Properties predicted by machine learning (not first-principles results).

crystal; theory; remark; static dielectric constant
a-Ti20.1La9.7B6.1O64; ML-r²SCAN; a learned potential made the glass; 22.8
a-Nb24.9Y5.1O70; ML-r²SCAN; a learned potential made the glass; 22.4
a-Si31.4Y7.4O36.1N25.1; ML-r²SCAN; a learned potential made the glass; 8.6
amorphous Ge20In13Te60S7; ML-r²SCAN; a learned potential made the glass; 26.2
a-Hf16.8La10.2Zr6Ti2.1O65; ML-r²SCAN; a learned potential made the glass; 22.0
amorphous Zr80Ta20 oxide; ML-r²SCAN; a learned potential made the glass; 23.3
a-Si25.2La13.6O42.3N19; ML-r²SCAN; a learned potential made the glass; 13.2
amorphous Nb42Si34La24 oxide; ML-r²SCAN; a learned potential made the glass; 14.8
a-La25.9Sr9.2B6.7O58.2; ML-r²SCAN; a learned potential made the glass; 20.7
a-Bi19Ti17.5O63.5; ML-r²SCAN; a learned potential made the glass; 30.3
a-Mg15.8Te15.8Ta6O62.4; ML-r²SCAN; a learned potential made the glass; 15.5
a-Sn19.7Zn9.3W5.5O65.4; ML-r²SCAN; a learned potential made the glass; 14.8